crystal & symmetry & case & method & remark & result \\
\hline
VAl₂FeO₆ & R3, rhombohedral & - & ML-r²SCAN+U & - & modulus of elasticity in shear 109 GPa \\
melt-quenched amorphous Te₀.₄₈Se₀.₂₉H₀.₂₃ & - & - & an ML model of a learned potential & - & mass density (ρ) 4.8 g cm⁻³ \\
MgBa₂Sb₂O₈ & C2/m, monoclinic & neutral oxygen vacancy (VO), O-rich & ML-r2SCAN & - & formation energy 2.9 eV \\
AgK₃P₂S₇ & P2₁/c, monoclinic & - & ML-r²SCAN+rVV10 & - & CBM effective mass 2.0 m_0 \\
junction between KTa₀.₂₅Sb₀.₇₅O₃ and LaScO₃ grown on LaScO₃(001) & - & - & an ML model of a dielectric-dependent hybrid+SOC & this method failed a lab check & barrier height for electrons going from KTa₀.₂₅Sb₀.₇₅O₃ to LaScO₃ 3.9 eV \\
a-Al₂O₃ with a crystalline Hf₃WN₄ metal gate, interfacial oxygen 2 nm⁻² & - & - & ML-r2SCAN & a learned potential made the glass & unrelaxed interfacial separation energy per unit area 3.7 J/m^2 \\
junction between CaHfO₃ and NaSbO₃ grown on AgNbO₃(001) & - & - & an ML model of a dielectric-dependent hybrid+SOC & this method failed a lab check & barrier height for holes going from CaHfO₃ to NaSbO₃ 0.5 eV \\
Rh2Si on 4H-SiC(0001) & - & - & ML-r2SCAN & - & interfacial energy γ 1.4 J/m^2 \\